# Properties predicted by machine learning for known or invented materials (not first-principles results)

Q: What does ML-r2SCAN+rVV10 give for the ZnAl2O4(001)–RuAl(110) interface (remark: this method failed a lab check)?
A: The work of separation is 1.1 J/m^2.

Task: estimate the ML-r2SCAN+rVV10 result for amorphous La72Hf23Zr5 oxynitride with 30% N (remark: a learned potential made the glass).
Answer: formation energy -3.0 eV atom⁻¹

Task: estimate the ML-r2SCAN+rVV10 result for triclinic ordered Ba0.25Sr0.75Al1.5In0.5Se4 (P-1) (remark: without LO-TO splitting).
Answer: highest optical phonon frequency at Γ 426 cm-1

Task: estimate the ML-r²SCAN result for monoclinic Eu3Pd2Rh4Si6 (P2/m).
Answer: E_f -0.9 eV atom⁻¹